ML estimates for possibly hypothetical materials (not simulated directly).

[ML-r2SCAN with HSE06 band edges] Ca2Si (Pnma), substitutional lanthanum impurity at the calcium site (remark: further charges may be stable): (0/+1) thermodynamic transition level above the valence band edge = 0.7 eV
[ML-r2SCAN+rVV10] (011)-oriented Pd3PtInAl surface (Pmn21): surface formation energy = 1.8 J/m2
[ML-r2SCAN+rVV10 with HSE06 band edges] V5Si3(100) (I4/mcm)/AlAs(110) (F-43m) (remark: this method failed a lab check): electron Schottky barrier = 0.9 eV
[ML-r2SCAN+U] CrSi4O11 (Pmc21): formation energy per atom = -2.7 eV atom⁻¹